This document contains no calculations or measurements, only machine-learned estimates of what each named method would give. Some random noise has been added.

For a system consisting of the interface between Co(0001) and Ta-ended tungsten carbide-type TaN(10-11) containing an amount of H equivalent to 0.67 ML (remark: not checked against measurements), the ML-estimated r2SCAN impurity-modified work of separation is 2.9 J/m2.
For the W(110)/Y2SiO5(-111) (X2 oxyorthosilicate structure) interface with B at a coverage of 0.55 ML (remark: not checked against measurements), the interfacial work of separation (both surfaces relaxed, impurity retained by the one that binds it more strongly) at the ML-estimated r2SCAN level of theory is 1.43 J/m2.
For the interfacial work of separation for the Cu(111)-on-cuprite-type Cu2O(111) interface carrying Ti at a coverage of 0.56 ML (remark: this method failed a lab check: a work of adhesion's change between two substrates), the ML-estimated r2SCAN+rVV10 value is about 2.2 J/m2.
Q: What is the ML-estimated r2SCAN+rVV10 interfacial work of separation for a layer of K(110) on a substrate of wurtzite-type GaN(10-10) with a sheet density of 3.9e14 C atoms per cm² sandwiched between them (remark: this method failed its lab check)? A: 1.1 J/m².
Within the ML-estimated r2SCAN approximation, the separation energy per unit area (after relaxation, impurity kept on the side that minimizes the energy) for SiO2(101) (α-cristobalite structure) covered first with Cl impurities at 3.7e14 cm⁻² and then with W(110) (remark: not checked against measurements) takes the value about 0.02 J/m².
Turning to the Ba(110)/Y-ended aluminium diboride-type YB2(11-21) junction incorporating 7.1e14 B atoms per square centimetre (remark: this method has passed no lab check, and failed one on pairs that react), the ML-estimated r2SCAN+rVV10 relaxed work of separation amounts to about 1.4 J/m2.
What does ML-estimated r2SCAN give for the work of separation after relaxation of the RuAl(110)/Mo2C(111) (ζ-Fe2N structure) interface after the addition of 0.71 ML of C (remark: not checked against measurements)? about 3.1 J/m².
System: a layer of Ru(0001) on a substrate of CrB-type TaB(111) with a sheet density of 3.3e14 C atoms per cm² sandwiched between them (remark: not checked against measurements); functional: ML-estimated r2SCAN; relaxed separation work: about 4.3 J/m².
